# Approximate values from a learned model for materials that may not exist (not calculations)

Calculations on rhombohedral KLaO₂(0001) on top of α-Li₂O(111) with ML-r²SCAN+rVV10 with HSE06 band edges yield a valence offset (film less substrate) of 2.00 eV.

With ML-r²SCAN+rVV10 with HSE06 band edges, we obtain for orthorhombic Rb₂S₅(001) on top of NaCl-type NaI(110) a valence offset (film less substrate) of 0.61 eV.

With ML-r²SCAN+rVV10 with HSE06 band edges, we obtain for tetragonal Cu₂CdSiTe₄(001) on top of cubic GaAs(100), coincidence cell 2 a valence offset (film less substrate) of -0.63 eV.

Calculations on B1 CdO(100) on top of orthorhombic Ca₂Ge(001) with ML-r²SCAN+rVV10 with HSE06 band edges yield a valence offset (film less substrate) of -2.09 eV.

With ML-r²SCAN+rVV10 with HSE06 band edges, we obtain for body-centered cubic Ag₃PO₄(110) on top of monoclinic Bi₂Se₃O₁₀(100) a valence offset (film less substrate) of 2.15 eV.

With ML-r²SCAN+rVV10 with HSE06 band edges, we obtain for Pmc21 AlInN2(100) [wurtzite (11-20)] on C2/c V2Se9(110) a valence offset (film less substrate) of -0.89 eV.

Calculations on hexagonal MoSe₂(0001) on top of orthorhombic SrSnO₃(010) with ML-r²SCAN+rVV10 with HSE06 band edges yield a valence offset (film less substrate) of 1.30 eV.

Calculations on cubic PbS(100) on top of cubic BaSnO₃(100), coincidence cell 2 with ML-r²SCAN+rVV10 with HSE06 band edges yield a valence offset (film less substrate) of 2.51 eV.

Calculations on hexagonal Na₃Sb(10-11) on top of orthorhombic BaZnOS(110) with ML-r²SCAN+rVV10 with HSE06 band edges yield a valence offset (film less substrate) of 1.30 eV.

Calculations on rhombohedral BaGeF₆(11-20) on top of rhombohedral Sb₂Te₃(0001) with ML-r²SCAN+rVV10 with HSE06 band edges yield a valence offset (film less substrate) of -5.82 eV.

With ML-r²SCAN+rVV10 with HSE06 band edges, we obtain for γ-Ca₂GeO₄(010) on top of cubic BAs(110) a valence offset (film less substrate) of -3.48 eV.

Calculations on hexagonal BaNiO₃(10-10) on top of cubic Si(110), coincidence cell 2 with ML-r²SCAN+rVV10 with HSE06 band edges yield a valence offset (film less substrate) of -1.77 eV.

Calculations on α-BaCu₂Se₂(001) on top of B1 KF(100) with ML-r²SCAN+rVV10 with HSE06 band edges yield a valence offset (film less substrate) of 4.80 eV.

With ML-r²SCAN+rVV10 with HSE06 band edges, we obtain for cubic BaTe(100) on top of tetragonal Cu₂CdSiTe₄(001) a valence offset (film less substrate) of -0.55 eV.

Calculations on cubic Ar(100) on top of cubic LaP(100), coincidence cell 2 with ML-r²SCAN+rVV10 with HSE06 band edges yield a valence offset (film less substrate) of -7.00 eV.

Calculations on orthorhombic SiSe₂(110) on top of hexagonal MnTe(0001) with ML-r²SCAN+rVV10 with HSE06 band edges yield a valence offset (film less substrate) of -0.94 eV.

Calculations on tetragonal Zn₃P₂(100) on top of cubic Si(100) with ML-r²SCAN+rVV10 with HSE06 band edges yield a valence offset (film less substrate) of 0.11 eV.

Calculations on cubic CsPbBr₃(110) on top of cubic InP(100), coincidence cell 2 with ML-r²SCAN+rVV10 with HSE06 band edges yield a valence offset (film less substrate) of 0.25 eV.

With ML-r²SCAN+rVV10 with HSE06 band edges, we obtain for P-3m1 SrMg2As2(0001) on P4mm PbTiO3(100) a valence offset (film less substrate) of 2.09 eV.

Calculations on cubic AlAs(110) on top of cubic BaSnO₃(100) with ML-r²SCAN+rVV10 with HSE06 band edges yield a valence offset (film less substrate) of 2.43 eV.

With ML-r²SCAN+rVV10 with HSE06 band edges, we obtain for Fm-3m LaN(100) on P-3m1 Mg3Nb6O11(01-12) a valence offset (film less substrate) of -0.65 eV.

With ML-r²SCAN+rVV10 with HSE06 band edges, we obtain for trigonal MgCl₂(0001) on top of orthorhombic CaNb₂O₄(010) a valence offset (film less substrate) of -6.52 eV.

Calculations on cubic perovskite RbGeI₃(100) on top of β-ZrMo₂O₈(001) with ML-r²SCAN+rVV10 with HSE06 band edges yield a valence offset (film less substrate) of 4.36 eV.

Calculations on rhombohedral KTbS₂(0001) on top of cubic ZnSe(100) with ML-r²SCAN+rVV10 with HSE06 band edges (remark: 4f levels left out) yield a valence offset (film less substrate) of 0.16 eV.